(011)-oriented SiMo2O8 surface (P2/c, monoclinic) / ML-DFT-r2SCAN / E_surf: 0.28 J m-2
germanium-silicon-tellurium-sulfur glass (44 at.% Ge, 13 at.% Si, 27 at.% Te and 16 at.% S) / ML-r²SCAN+rVV10 (remark: a learned potential made the glass) / Young's modulus: 37.1 GPa
amorphous Hf71Lu29 oxynitride with 85% N / ML-r²SCAN+rVV10 (remark: a learned potential made the glass) / density: 10.28 g cm⁻³
monolayer BiOCl on Pt(111) / ML-r²SCAN+rVV10 with HSE06 band edges (remark: this method failed a lab check) / Schottky barrier Φn: 0.49 eV
V3Ir4Al8 (Pm-3m) / ML-DFT-r2SCAN / formation energy from the elements: -0.80 eV/atom
lithium thallium mercury sulfide (LiTlHg2S4) (I-42m, tetragonal), vacancy on the thallium sublattice / ML-DFT-HSE06 (remark: further charges may be stable) / (0/-) charge transition level above the VBM: 1.10 eV
NbSe2(0001) [P6_3/mmc] on a BeSe(110) [F-43m] substrate / ML-r²SCAN+rVV10 with HSE06 band edges (remark: this method failed a lab check) / Schottky barrier Φn: 2.51 eV
germanium-silicon-tellurium glass (19 at.% Ge, 17 at.% Si and 64 at.% Te) / ML-r²SCAN with HSE06's shift (remark: a learned potential made the glass; this method failed a lab check) / predicted optical band gap (Tauc): 0.74 eV
antimony-sulfur glass (26 at.% Sb and 74 at.% S) / ML-r²SCAN+D3 (remark: a learned potential made the glass) / formation energy per atom: -0.07 eV/atom
Ca2Rh4Ga3Sn intermetallic (P-4m2, tetragonal) / ML-DFT-r2SCAN / plasma energy ħω_p: 3.89 eV
Al2GeTe (P3m1, trigonal), at 300 K / ML-DFT-r2SCAN / κL (isotopically pure): 25.2 W m⁻¹ K⁻¹
Ag3SbTe2 (C2/c, monoclinic) / ML-r²SCAN+rVV10 / plasma energy ħω_p: 2.76 eV